Properties predicted by machine learning for possibly hypothetical materials

compound	symmetry	theory	universal anisotropy index A^U
tantalum vanadium carbide (Ta5VC5)	No. 12	ML-r2SCAN	0.151
Sc2SiCu	No. 194	ML-r2SCAN	0.51